Values estimated by a neural network for known or invented materials (not simulated directly):

At the ML-r2SCAN level, YMnGeO5 (P-1) (remark: without LO-TO splitting) shows a highest optical phonon frequency at Γ of 810 cm^-1.
At the ML-HSE06 on a learned potential's paths level, Li diffusing interstitially in LiInSe2 (I-42d) (ion charge: 1, path: the easiest) shows a diffusion barrier of 0.5 eV.
According to ML-r2SCAN+rVV10, TaBiNbOx glass (Ta:Bi:Nb = 47:34:19) (remark: a learned potential made the glass) has a Young's modulus of 70 GPa.
According to ML-HSE06+SOC, the junction between GaAs1−xPx (x = 0.125) and In0.375Al0.5625Ga0.0625P (substrate: AlAs(001)) (remark: this method failed a lab check) has a valence band lineup (GaAs0.875P0.125 measured from In0.375Al0.5625Ga0.0625P) of 0.7 eV.
According to ML-r2SCAN with HSE06 band edges, a substitutional titanium impurity at the terbium site in Tb<sub>3</sub>Sb<sub>5</sub>O<sub>12</sub> (Pc, #7) (Δμ at the growth limit of lowest defect ΔH<sub>f</sub>) (remark: further charges may be stable) has a formation energy with the Fermi level at midgap of 1.1 eV.
At the ML-r2SCAN+rVV10 level, KSrP (P4/nmm) shows an effective mass of electrons of 0.3 m_0.
According to ML-r2SCAN, Ge–Te–S glass (48 at.% Ge, 9 at.% Te and 43 at.% S) (remark: a learned potential made the glass) has a dielectric constant κ (static) of 19.
At the ML-r2SCAN level, SrLa2Sn2 (C2/m) shows a plasma energy ħω_p of 1.2 eV.